Estimated by a model fitted to DFT

InGaZnO4 in P2/m, Ti migration by the interstitial mechanism, ordered crystalline, charge +3 by surrogate HSE06 => diffusion barrier 1.43 eV